Ni3Rh3Se8 in R-3m, (10-14) surface by ML-r2SCAN+rVV10 -> surface energy per unit area 0.9 J/m2
NaLi4NbO5 in P-1, As on O's site by ML-r2SCAN with HSE06 band edges (remark: further charges may be stable) -> (0/−1) level relative to the valence band maximum 2.9 eV
Mg3Si/a-Al2O3 interface by ML-r²SCAN (remark: a learned potential made the glass) -> unrelaxed work of separation 1.8 J/m2
(211) Y2HfSi2 surface in P4/mbm by ML-r2SCAN+rVV10 -> surface energy per unit area 1.7 J/m2
ZnB2S4 in P2_1/c, substitutional F on the S site by ML-HSE (remark: further charges may be stable) -> (+1/0) level relative to the valence band maximum 2.5 eV
interface of SrTiO3 with AgNbO3 grown on KTaO3(001) by an ML model of a dielectric-dependent hybrid with spin–orbit coupling (remark: this method failed a lab check) -> conduction band offset Ec(AgNbO3) − Ec(SrTiO3) -0.6 eV
Cu6ScO8 in Fm-3m, (111) surface by ML-r²SCAN -> surface energy per unit area 0.9 J/m2
amorphous B34Y30Si19Al17 oxynitride with 23% N by ML-r2SCAN+rVV10 (remark: a learned potential made the glass) -> density ρ 3.5 g/cm^3